Estimated by a model fitted to DFT

According to ML-estimated HSE06, Al on Mg's site next to In on Mg's site in MgO (Fm-3m) has a E_B (neutral) of 0.43 eV.
According to ML-HSE06, the Cl_O substitutional defect next to Mn occupying one In site in bixbyite In2O3 has a binding energy associated with Cl_O(+1) + Mn_In(0) → Cl_O–Mn_In(+1) of 0.23 eV.
According to estimated HSE06, interstitial Cl immediately neighbouring Y at a site normally held by Ga in In0.5Ga0.5As, with In and Ga in alternate (001) planes (the real alloy is mostly random) has a Fermi-level-dependent binding energy at the conduction band's bottom of 0.35 eV.
According to surrogate HSE06, Cl on the N sublattice as a nearest neighbour of substitutional C on the N site in bulk hexagonal BN has a binding energy, neutral complex from neutral partners of 2.92 eV.
According to ML-HSE06, a nitrogen atom at an interstitial site beside a Mg_C substitution in cubic diamond (C) has a binding energy of the pair in charge state 0 of 4.26 eV.
At the surrogate HSE06 level, Nb in place of one Si atom paired with Ta on the Si site in Si2N2O (Cmc21) shows a charge-conserving binding energy for Nb_Si(+1) + Ta_Si(+1) → Nb_Si–Ta_Si(+2) of -0.33 eV.
At the ML-HSE06 level, a complex of a Ga_Ge substitution and Y in place of one Ge atom in rutile GeO2 shows a binding energy (positive if they attract) (Fermi level at the conduction band's bottom) of -0.4 eV.
At the ML-predicted HSE06 level, Te on As's site next to interstitial K in zinc-blende AlAs shows a binding energy evaluated at the conduction band's bottom of -0.11 eV.
At the surrogate HSE06 level, a Zr atom occupying a Zn site paired with interstitial Zn in B4 ZnO shows an equilibrium binding energy at mid-gap of -1.74 eV.
At the ML-predicted HSE06 level, a nearest-neighbor pair of a C atom at an interstitial site and a Hf atom occupying a Si site in α-quartz SiO2 shows a charge-conserving binding energy for Hf_Si(0) + C_i(-1) → Hf_Si–C_i(-1) of 1.09 eV.
According to surrogate HSE06, the Ge_Si substitutional defect adjacent to Ta occupying one Si site in beta-Si3N4 (P63/m) has a pair binding energy for a Fermi level at the conduction band's bottom of -0.44 eV.
At the ML-estimated HSE06 level, the Zr-on-Si substitution and substitutional Al on the Si site side by side in zircon-type HfSiO4 shows a binding energy (Fermi level at mid-gap) of 0 eV.